Machine-learning estimates, not calculations

the CrB-type NiB(110)/hexagonal ZnS(10-10) interface was studied in surrogate r2SCAN+rVV10 (remark: this method failed a lab check: work of separation), where its work per unit area to separate the interface into two free surfaces equals 1.4 J/m^2.
Within surrogate r2SCAN+rVV10, the γ-AgI(110)/cubic BAs(110) interface is found to have a work per unit area to separate the interface into two free surfaces of 0.6 J/m^2.
Within surrogate r2SCAN+rVV10, Pb(001) on Sb2O3(100) (valentinite structure) (remark: this method failed a lab check: a work of adhesion's change between two substrates) is found to have a reversible work per unit area to separate the interface into two free surfaces of 0.2 J/m^2.
C2/m Nb6C5(021) on Fd-3m HfW2(111) was studied in surrogate r2SCAN+rVV10, where its work per unit area to separate the interface into two free surfaces equals 4.8 J/m^2.
Within surrogate r2SCAN+rVV10, the fcc Pb(111)/C15 YRh2(111) interface is found to have a work per unit area to separate the interface into two free surfaces of 2.5 J/m^2.
the orthorhombic ZrTe5(010)/tetragonal VNi3(101) interface was studied in surrogate r2SCAN+rVV10, where its work per unit area to separate the interface into two free surfaces equals 2.2 J/m^2.
Within surrogate r2SCAN+rVV10, the cubic InSb(111)A/orthorhombic BaCO3(100) interface is found to have a work per unit area to separate the interface into two free surfaces of 0.5 J/m^2.
Within surrogate r2SCAN+rVV10, the cubic BaMoO3(100)/rhombohedral RbLuO2(0001) interface (remark: this method failed a lab check: work of separation) is found to have a work per unit area to separate the interface into two free surfaces of 0.4 J/m^2.
the cubic LiI(100)/cubic NaBr(100) interface was studied in surrogate r2SCAN+rVV10, where its work per unit area to separate the interface into two free surfaces equals 0.4 J/m^2.
the antiperovskite Ti3InN(111)/rosiaite-type PbSb2O6(11-20) interface was studied in surrogate r2SCAN+rVV10 (remark: this method failed a lab check: work of separation), where its work per unit area to separate the interface into two free surfaces equals 4.7 J/m^2.
the tetragonal CrO2(101)/L21 Co2MnAl(111) interface was studied in surrogate r2SCAN+rVV10, where its work per unit area to separate the interface into two free surfaces equals 3.6 J/m^2.
the cubic BaSnO3(100)/cubic Li2Se(110) interface was studied in surrogate r2SCAN+rVV10, where its work per unit area to separate the interface into two free surfaces equals 1.3 J/m^2.
the monoclinic TaS3(10-1)/bcc V(100) interface was studied in surrogate r2SCAN+rVV10, where its work per unit area to separate the interface into two free surfaces equals 3.5 J/m^2.
Within surrogate r2SCAN+rVV10, the trigonal Co2AlSi2(01-11)/rhombohedral CdCl2(0001) interface (remark: this method failed a lab check: work of separation) is found to have a work per unit area to separate the interface into two free surfaces of 0.3 J/m^2.
the orthorhombic BiVO4(010)/orthorhombic AlInN2(110) [wurtzite (10-10)] interface was studied in surrogate r2SCAN+rVV10, where its work per unit area to separate the interface into two free surfaces equals 1.3 J/m^2.
Within surrogate r2SCAN+rVV10, P6/mmm MgB2(10-10) on Fm-3m TiN(100) is found to have a work per unit area to separate the interface into two free surfaces of 3.8 J/m^2.
the tetragonal Ti5Se4(110)/tetragonal K2PtCl4(001) interface was studied in surrogate r2SCAN+rVV10 (remark: this method failed a lab check: work of separation), where its work per unit area to separate the interface into two free surfaces equals 0.6 J/m^2.
the fcc Au(111)/cubic PrB6(111) interface was studied in surrogate r2SCAN+rVV10, where its work per unit area to separate the interface into two free surfaces equals 1.8 J/m^2.
the double perovskite Ca3WO6(10-1)/cubic Cu3TaSe4(110) interface was studied in surrogate r2SCAN+rVV10, where its work per unit area to separate the interface into two free surfaces equals 1.2 J/m^2.
Within surrogate r2SCAN+rVV10, Pm-3m ScPt3(100) on Cmme Pb2OClF(010) (remark: this method failed a lab check: work of separation) is found to have a work per unit area to separate the interface into two free surfaces of 0.9 J/m^2.
Pnma CaTiO3(010) on Fm-3m YN(100) was studied in surrogate r2SCAN+rVV10, where its work per unit area to separate the interface into two free surfaces equals 1.4 J/m^2.
Within surrogate r2SCAN+rVV10, the bcc Mo(111)/rhombohedral LaAlO3(01-12) interface (remark: this method failed a lab check: work of separation) is found to have a work per unit area to separate the interface into two free surfaces of 1.8 J/m^2.
the cubic TiIr3(110)/tetragonal TiAlN2(110) [rock salt (100)] interface was studied in surrogate r2SCAN+rVV10, where its work per unit area to separate the interface into two free surfaces equals 3.1 J/m^2.
the cubic TiN(100)/half-Heusler LiAlSi(100) interface was studied in surrogate r2SCAN+rVV10 (remark: this method failed a lab check: work of separation), where its work per unit area to separate the interface into two free surfaces equals 1.6 J/m^2.
Within surrogate r2SCAN+rVV10, C2/m NbSb2(001) on P63/mmc PtSn(10-10) is found to have a work per unit area to separate the interface into two free surfaces of 2 J/m^2.
the rhombohedral MoB2(10-11)/monoclinic LaNbO4(010) interface was studied in surrogate r2SCAN+rVV10 (remark: this method failed a lab check: work of separation), where its work per unit area to separate the interface into two free surfaces equals 1.4 J/m^2.
Ca(111) on an Al-terminated Ta2AlC(0001) substrate was studied in surrogate r2SCAN+rVV10 (remark: this method has passed no lab check, and failed one on pairs that react), where its reversible work per unit area to separate the interface into two free surfaces equals 1.9 J/m^2.
the cubic ScAl3(110)/orthorhombic PdS2(001) interface was studied in surrogate r2SCAN+rVV10 (remark: this method failed a lab check: work of separation), where its work per unit area to separate the interface into two free surfaces equals 1.6 J/m^2.
Within surrogate r2SCAN+rVV10, the tetragonal NbTe4(100)/cubic RuGe(100) interface (remark: this method failed a lab check: work of separation) is found to have a work per unit area to separate the interface into two free surfaces of 1.3 J/m^2.
I4/mcm Hf2Si(211) on P21/m MoTe2(001) was studied in surrogate r2SCAN+rVV10, where its work per unit area to separate the interface into two free surfaces equals 1.3 J/m^2.
Within surrogate r2SCAN+rVV10, the Mn5Si3-type Y5Si3(0001)/C15 MgCu2(111) interface is found to have a work per unit area to separate the interface into two free surfaces of 3 J/m^2.
Within surrogate r2SCAN+rVV10, I4/mmm NbPd3(112) on R-3c RhF3(0001) (remark: this method failed a lab check: work of separation) is found to have a work per unit area to separate the interface into two free surfaces of 2.8 J/m^2.